Estimated by a model fitted to DFT

Compound, Method, Separation work [J/m^2]
Pm-3m MgAu(111) on P6422 TaSi2(0001), surrogate r2SCAN+rVV10, 2.52